compound & space group & system & theory & remark & result \\
\hline
TiSc₂O₅ & Cmc2₁ & missing O atom (v_{O}), at the defect's most favorable μ limit & ML-r²SCAN with HSE06 band edges & further charges may be stable & ΔHf (EF = E_VBM + Eg/2) -0.82 eV \\
Pu₇Sn₁₆SbO₃₂ & C2 & - & ML-r²SCAN+U & - & modulus of elasticity in shear 23.8 GPa \\